Machine-learning estimates, not calculations

compound, functional, remark, interfacial work of separation [J/m2]
C2/m Nb2Se(001) on I41/amd ScVO4(101), estimated r2SCAN+rVV10, this method failed a lab check: work of separation, 1.01
GaGeTe(0001) on a CsS(010) substrate, estimated r2SCAN+rVV10, -, 0.2
I4/mmm Pt2Si(101) on C2/c LaNbO4(110), estimated r2SCAN+rVV10, this method failed a lab check: work of separation, 0.93
R-3 Pd20Te7(01-12) on Cmcm AgCuS(110), estimated r2SCAN+rVV10, this method failed a lab check: work of separation, 1.41